Machine-learning estimates for real and hypothetical materials (not first-principles results):

In3H8C10Br4NO2 in P-1 by ML-r2SCAN+rVV10 -> conduction-band effective mass 4.1 m0
orthorhombic Na$_{5}$BPS$_{5}$F$_{9}$ in No. 38 by ML-r2SCAN+rVV10 -> conduction-band effective mass 1.88 m0
hexagonal CsAlAs$_{2}$O$_{7}$ in No. 176 by ML-HSE06 with spin-orbit coupling where it matters, over all directions -> conduction-band effective mass 0.47 m0
orthorhombic Ga$_{2}$SiSe in No. 33 by ML-r2SCAN -> conduction-band effective mass 0.29 m0
triclinic Zn$_{2}$B$_{2}$S$_{5}$ in No. 2 by ML-r2SCAN -> conduction-band effective mass 0.99 m0
trigonal KNaPbBr$_{6}$ in No. 149 by ML-r2SCAN -> conduction-band effective mass 1.00 m0
CuMgScSe3 in P21/m by ML-r2SCAN -> conduction-band effective mass 0.59 m0
monoclinic Rb$_{3}$Tl$_{2}$RuSe$_{16}$ in No. 13 by ML-r2SCAN+rVV10 -> conduction-band effective mass 2.57 m0